Surrogate-model predictions

According to ML-predicted r2SCAN, Al_i diffusion in monoclinic HfO2 (+1 charge state) has a migration barrier of 2.59 eV.

At the surrogate HSE06 level, Se migration by the vacancy mechanism in Al2O3 [C2/m] (θ-phase, on O's site, paired with a vacancy of O, charge 0) shows a migration barrier of 4.49 eV.